These calculated values have been blurred a little, so none is exact.

Within approximate r²SCAN+rVV10 with HSE06 band edges, the φBn for the Pd3S (001) [Cmcm]/Ag2BaSnS4 (100) [I222] interface (remark: this method failed a lab check: a barrier's change between two metals on one substrate) comes to 0.7 eV.
For Ba2OTe (001) [P4/nmm] grown on Ga2AsP (001) [P-4m2] [zincblende (100)], the conduction band offset ΔEc (positive if lower in the substrate) expected from approximate r²SCAN+rVV10 with HSE06 band edges is about 0.01 eV.
The value we adopt for the approximate DFT (r2SCAN) binding energy of the complex for (Vac_Si–O_i)[0] from Vac_Si[0] + O_i[0] (isolated defects minus complex) of a vacancy–oxygen defect pair (Vac_Si–O_i) in beta-Si3N4 (remark: v_Si–O_i(0) can rearrange into a lower defect; v_Si–O_i can rearrange into a lower defect; v_Si can rearrange into a lower defect) is about 2.88 eV.
For the 2D migration barrier in the (0 0 1) plane for Vac_Ga-mediated Si_Ga diffusion in gallium nitride GaN (q=-2), the approximate hybrid DFT (HSE06) value is 3.56 eV.
For reference, the approximate hybrid DFT (HSE06) binding energy of the complex for neutral pair from neutral constituents (isolated defects minus complex) for a tellurium–tellurium defect pair (Te_As–Te_As) in CuAu-I ordered In0.5Ga0.5As (an ordered alloy) is about -0.65 eV.
The φBp for the VPd2/InGaAs2 (110) interface (remark: this method failed its lab check), according to approximate r²SCAN with HSE06 band edges, is about 0.77 eV.
In the case of Ge in place of Ga or In at the interface of In0.5Ga0.5P on GaAs(001) (1.56×10¹⁴ per cm²), the ΔE for solute transfer (bulk GaAs → bulk In0.5Ga0.5P) from approximate hybrid DFT (HSE06) is 0.04 eV.
Applied to a carbon–zinc defect pair (C_O–Zn_Al) in α-Al2O3 (R-3c) (remark: C_O–Zn_Al(+3) has rearranged away from the named sites; C_O(+4) may not be converged), approximate DFT (r2SCAN) gives the binding energy of the complex for (C_O–Zn_Al)[+3] from C_O[+4] + Zn_Al[-1] (isolated defects minus complex) as about 2.5 eV.
In the case of a beryllium–carbon defect pair (Be_Ga–C_O) in beta-Ga2O3 (remark: Be_Ga–C_O(+5) has rearranged away from the named sites; Be_Ga–C_O(+5) may not be converged), the (+5/+3) transition level above the valence band from approximate PBE0 is about 2.83 eV.
When a Σ3(112) grain boundary in W with F in hole 1 and Si in hole 3 and S for its tight atom, in a 3-fold cell is treated with approximate r²SCAN (Ansatz, on a learned potential's structure, mesh ang: 24, spin orbit: True), the GB segregation energy E_seg per defect is -0.40 eV.
For Pd migration by the interstitial mechanism in GeO2 (P42/mnm, rutile, charge +2), the energy barrier for migration along [0 0 1] at the approximate DFT (r2SCAN) level of theory is 0.34 eV.
Evaluating the energy barrier for migration along [1 0 0] for C_i migration in ordered ferroelectric Hf0.5Zr0.5O2 (Pc, q=+4) with approximate DFT (r2SCAN) gives about 1.1 eV.
In approximate hybrid DFT (HSE06), the (0/-2) transition level above the valence band associated with an aluminum–hydrogen defect pair (Al_Ge–H_i) in quartz-type GeO2 (remark: the host may rearrange around Al_Ge–H_i(-2); at or just beyond a band edge in HSE06) is about 5.67 eV.
